Values estimated by a neural network for possibly hypothetical materials (not calculations):

When CoZn₁₃/3C-SiC (110) is calculated with ML-r²SCAN, the interface energy per unit area is 2.14 J/m2.
When Sr₂DyNbO₆(111) (Fm-3m, cubic) (from the bulk band edges) is calculated with ML-r²SCAN (remark: 4f levels left out), the ionization potential (IP) is 3.28 eV.
We ran ML-r2SCAN+rVV10 on non-crystalline Nb₀.₄₈La₀.₃₆W₀.₁₁Ta₀.₀₅O₂.₁₉₅ (remark: a learned potential made the glass) and found that its energy of formation from the elements is -3.15 eV/atom.
We ran ML-r²SCAN on Er₃Si₅/c-BN (001) and found that its interface energy per unit area is 2.86 J/m2.
When BaAgPd₂ (Amm2, orthorhombic) is calculated with ML-r²SCAN, the ħω_p is 3.46 eV.
When Hf₄YC₄ (C2/m, monoclinic) is calculated with ML-r²SCAN, the E_form is -0.89 eV/atom.
We ran ML-r2SCAN with HSE06 band edges on Zr on Nd's site in NdMoO4Br (P-1) (remark: further charges may be stable; 4f levels left out) and found that its ε(0/+1) − E_v is 2.06 eV.
When β-Al1.5Ga0.5O3/β-AlGaO3 on β-Al0.75Ga1.25O3(−201) is calculated with an ML model of a dielectric-dependent hybrid with spin–orbit coupling (remark: this method failed a lab check), the valence band step from β-AlGaO₃ to β-Al₁.₅Ga₀.₅O₃ is -0.18 eV.
We ran ML-r²SCAN on Hf₂Be₄Fe₆Si₅ (C2/m, monoclinic) and found that its E_form is -0.35 eV/atom.
When ordered K₀.₅Na₀.₅SbO₃ (R-3, rhombohedral) (at T = 300 K) is calculated with ML-r²SCAN, the monoisotopic lattice thermal conductivity is 6.1 W/(m K).
We ran ML-r2SCAN with HSE06 band edges on a copper monovacancy (V_Cu) in NaCaCuSi (Pmn2₁, orthorhombic) (remark: further charges may be stable) and found that its ε(-1/0) − E_v is 0.14 eV.
When Sr₄Ti₂PtPbO₁₂ (Pmn2₁, orthorhombic) is calculated with ML-r²SCAN (remark: without LO-TO splitting), the highest-frequency Γ mode without LO–TO splitting is 793 cm^-1.